Machine-learning estimates, not calculations

1. wurtzite ZnO [P63mc], Cl on O's site next to Ge on Zn's site: estimated HSE06 binding energy E$_b$ (Cl$_{O}^{+}$ + Ge$_{Zn}^{0}$ ⇌ (Cl$_{O}$–Ge$_{Zn}$)$^{+}$, isolated defects minus complex) 0.05 eV
2. baddeleyite-type hafnium(IV) oxide, complex of cadmium on the hafnium site and tantalum on the hafnium site: estimated HSE06 binding energy E$_b$ (Fermi level at the conduction band minimum, isolated defects minus complex) -0.25 eV
3. rutile TiO2 [P42/mnm], Ca on Ti's site next to a vacancy of Ti: ML-predicted HSE06 binding energy E$_b$ (Ca$_{Ti}^{0}$ + V$_{Ti}^{0}$ ⇌ (Ca$_{Ti}$–V$_{Ti}$)$^{0}$, isolated defects minus complex) 0.99 eV
4. 4H-carborundum [P6$_3$mc, No. 186], complex of bismuth on the silicon site and interstitial fluorine: ML-HSE06 binding energy E$_b$ (Fermi level at the valence band maximum, isolated defects minus complex) -0.24 eV
5. θ-aluminum(III) oxide [C2/m, No. 12], complex of phosphorus on the aluminum site and an aluminum monovacancy: ML-HSE06 binding energy E$_b$ (P$_{Al}^{2+}$ + V$_{Al}^{2-}$ ⇌ (P$_{Al}$–V$_{Al}$)$^{0}$, isolated defects minus complex) 2.34 eV
6. Cu2O [Pn-3m], Al on Cu's site next to S on O's site: ML-estimated HSE06 binding energy E$_b$ (Fermi level at the valence band maximum, isolated defects minus complex) -2.44 eV
7. α-quartz silicon(IV) oxide, complex of arsenic on the silicon site and yttrium on the silicon site: surrogate HSE06 binding energy E$_b$ (As$_{Si}^{-}$ + Y$_{Si}^{-}$ ⇌ (As$_{Si}$–Y$_{Si}$)$^{2-}$, isolated defects minus complex) -0.36 eV
8. elemental silicon, complex of a substitutional rhenium dopant and interstitial vanadium: ML-HSE06 binding energy E$_b$ (neutral pair from neutral constituents, isolated defects minus complex) 1.29 eV